Properties predicted by machine learning for real and hypothetical materials.

ML-r²SCAN predicts that Ni₂₁Sn₄Os₇ (No. 35) has a magnetic moment per atom of 0.067 μB per atom.
ML-r²SCAN+U gives NaFeGeO₄ (No. 74) a magnetic moment per atom of 0.000 μB per atom.
ML-r²SCAN+U gives SrLa₂CoO₆ (No. 14) a magnetic moment per atom of 0.002 μB per atom.
ML-r²SCAN predicts that Ti₂₄Cu₂CO₁₂ (No. 187) has a magnetic moment per atom of 0.001 μB per atom.
ML-HSE06 predicts that Ag₂CdSiSe₄ (No. 82) has a magnetic moment per atom of 0.000 μB per atom.
ML-r²SCAN predicts that Al₂Fe₃Mo₆ (No. 12) has a magnetic moment per atom of 0.001 μB per atom.
ML-r²SCAN predicts that Ca7YIn12Au4 (Pmm2) has a magnetic moment per atom of 0.000 μB per atom.
ML-r²SCAN+U gives trisodium orthovanadate (No. 62) a magnetic moment per atom of 0.000 μB per atom.